Predictions of a model fitted to DFT for possibly hypothetical materials

Q: What does ML-r2SCAN meta-GGA give for Sc3CoPt2 (space group No. 65)?
A: The spin polarisation of current is 39 %.

Q: What does ML-r2SCAN meta-GGA give for HfMn3Ni2 (space group P42/mmc)?
A: The spin polarisation of current is 20 %.

Task: estimate the ML-r2SCAN meta-GGA result for MnFe3N2 (space group Pmc21).
Answer: spin polarisation of current 5 %

Q: What does ML-r2SCAN meta-GGA give for Ti2RuO6 (space group No. 65)?
A: The spin polarisation of current is -12 %.

Q: What does ML-r2SCAN meta-GGA give for IrBe2Al (space group Fm-3m)?
A: The spin polarisation of current is 15 %.

Q: What does ML-r2SCAN meta-GGA give for Sc3CoIr4 (space group P4/mmm)?
A: The spin polarisation of current is 21 %.

Task: estimate the ML-r2SCAN meta-GGA result for Sc2CuNi3 (space group No. 166).
Answer: spin polarisation of current 3 %

Task: estimate the ML-r2SCAN meta-GGA result for CuNi3Tl8 (space group R-3).
Answer: spin polarisation of current 28 %

Task: estimate the ML-r2SCAN meta-GGA result for Cu4InSe8 (space group No. 216).
Answer: spin polarisation of current 2 %

Task: estimate the ML-r2SCAN meta-GGA result for W4MgCuP2 (space group No. 6).
Answer: spin polarisation of current 4 %

Q: What does ML-r2SCAN meta-GGA give for NbFePd2 (space group No. 225)?
A: The spin polarisation of current is -16 %.

Q: What does ML-r2SCAN meta-GGA give for Sr2YbMoO6 (space group Fm-3m)?
A: The spin polarisation of current is 95 %.

Task: estimate the ML-r2SCAN meta-GGA result for Mg3Ni2IrPd6 (space group No. 12).
Answer: spin polarisation of current 38 %

Q: What does ML-r2SCAN meta-GGA give for La2CuSn2 (space group No. 12)?
A: The spin polarisation of current is 19 %.

Task: estimate the ML-r2SCAN meta-GGA result for ZrIr3Fe8 (space group No. 156).
Answer: spin polarisation of current 33 %

Q: What does ML-r2SCAN meta-GGA give for YMnCo2B2 (space group No. 191)?
A: The spin polarisation of current is 27 %.

Q: What does ML-r2SCAN meta-GGA give for Hf3Sc2Zn12Cr30Ga18 (space group R-3m)?
A: The spin polarisation of current is 6 %.

Q: What does ML-r2SCAN meta-GGA give for V6NiAs (space group No. 25)?
A: The spin polarisation of current is -8 %.

Task: estimate the ML-r2SCAN meta-GGA result for Mn28Ni (space group No. 217).
Answer: spin polarisation of current 7 %

Q: What does ML-r2SCAN meta-GGA give for La4AuCu3 (space group No. 25)?
A: The spin polarisation of current is -5 %.

Q: What does ML-r2SCAN meta-GGA give for Y3FeP4 (space group Pm)?
A: The spin polarisation of current is 7 %.

Q: What does ML-r2SCAN+U give for Ni4O7F (space group No. 140)?
A: The spin polarisation of current is 100 %.

Q: What does ML-r2SCAN meta-GGA give for Mn4CoZn15 (space group No. 123)?
A: The spin polarisation of current is 45 %.

Q: What does ML-r2SCAN meta-GGA give for MoPd8 (space group No. 139)?
A: The spin polarisation of current is 3 %.